Estimated by a model fitted to DFT

Q: What does ML-r²SCAN+rVV10 give for the Yb(111)/W₂B(101) interface?
A: The work per unit area to separate the interface into two free surfaces is 2.79 J m⁻².

Q: What does ML-r²SCAN+rVV10 give for the Cu(110)/TiSi₂(111) [Fddd] interface?
A: The work per unit area to separate the interface into two free surfaces is 2.8 J m⁻².

Task: estimate the ML-r²SCAN+rVV10 result for Pt(001) on TaSi2(11−21) (C40 structure) (remark: this method has passed no lab check, and failed one on pairs that react).
Answer: reversible work per unit area to separate the interface into two free surfaces 4.85 J m⁻²

Task: estimate the ML-r²SCAN+rVV10 result for P4/mbm Nb3Si2(100) on Im-3m Mo(110).
Answer: work per unit area to separate the interface into two free surfaces 4.31 J m⁻²

Task: estimate the ML-r²SCAN+rVV10 result for a RuAl(110)/WSi₂(001) stack (remark: this method has passed no lab check, and failed one on pairs that react).
Answer: reversible work per unit area to separate the interface into two free surfaces 4.24 J m⁻²

Task: estimate the ML-r²SCAN+rVV10 result for Fm-3m CoSi2(110) on I4/mcm Mo2B(101).
Answer: work per unit area to separate the interface into two free surfaces 4.29 J m⁻²

Q: What does ML-r²SCAN+rVV10 give for the NiO(100)/tetragonal BaTiO₃(100) interface?
A: The work per unit area to separate the interface into two free surfaces is 2.56 J m⁻².

Task: estimate the ML-r²SCAN+rVV10 result for the Cs₂SnCl₆(110)/Ge(110) interface.
Answer: work per unit area to separate the interface into two free surfaces 0.68 J m⁻²

Q: What does ML-r²SCAN+rVV10 give for the Ba₂OTe(001)/KF(100) interface?
A: The work per unit area to separate the interface into two free surfaces is 0.27 J m⁻².

Q: What does ML-r²SCAN+rVV10 give for the Ti₂GaC(0001)/In(110) interface?
A: The work per unit area to separate the interface into two free surfaces is 3.02 J m⁻².

Task: estimate the ML-r²SCAN+rVV10 result for the TaNi₃(001)/PtGe(101) interface.
Answer: work per unit area to separate the interface into two free surfaces 3.63 J m⁻²

Task: estimate the ML-r²SCAN+rVV10 result for the TaTe₂(201̄)/HfMo₂(100) interface.
Answer: work per unit area to separate the interface into two free surfaces 2.13 J m⁻²

Q: What does ML-r²SCAN+rVV10 give for Fm-3m Ag(100) on Pm-3m ScRh3(100)?
A: The work per unit area to separate the interface into two free surfaces is 3.02 J m⁻².

Task: estimate the ML-r²SCAN+rVV10 result for a Ga(010)/K-terminated KMgF₃(001) stack (remark: this method failed a lab check: a work of adhesion's change between two substrates).
Answer: reversible work per unit area to separate the interface into two free surfaces 0.3 J m⁻²

Task: estimate the ML-r²SCAN+rVV10 result for the CoB(210)/Si(110) interface (remark: this method failed a lab check: work of separation).
Answer: work per unit area to separate the interface into two free surfaces 3.28 J m⁻²

Q: What does ML-r²SCAN+rVV10 give for the Os(0001)/Nb₂C(100) interface?
A: The work per unit area to separate the interface into two free surfaces is 4.08 J m⁻².

Q: What does ML-r²SCAN+rVV10 give for the TiB₂(101̄1)/YAg(110) interface?
A: The work per unit area to separate the interface into two free surfaces is 2.66 J m⁻².

Task: estimate the ML-r²SCAN+rVV10 result for the RhSi(110)/Nb₃S₄(101̄0) interface.
Answer: work per unit area to separate the interface into two free surfaces 1.77 J m⁻²

Q: What does ML-r²SCAN+rVV10 give for the CoSi₂(111)/bcc W(100) interface?
A: The work per unit area to separate the interface into two free surfaces is 5.06 J m⁻².

Q: What does ML-r²SCAN+rVV10 give for the VP(101̄0)/SiC(111)B [F4̄3m] interface (remark: this method failed a lab check: work of separation)?
A: The work per unit area to separate the interface into two free surfaces is 2.38 J m⁻².

Task: estimate the ML-r²SCAN+rVV10 result for the cubic ZnS(110)/CuScO₂(112̄2) interface.
Answer: work per unit area to separate the interface into two free surfaces 0.99 J m⁻²

Q: What does ML-r²SCAN+rVV10 give for the PrMg(100)/HfIr₃(111) interface?
A: The work per unit area to separate the interface into two free surfaces is 3.52 J m⁻².

Q: What does ML-r²SCAN+rVV10 give for Fd-3m Bi2Ir2O7(100) on P-421c Pd4S(001)?
A: The work per unit area to separate the interface into two free surfaces is 2.18 J m⁻².

Task: estimate the ML-r²SCAN+rVV10 result for the ZrSe₃(101)/LaGaO₃(100) interface.
Answer: work per unit area to separate the interface into two free surfaces 0.57 J m⁻²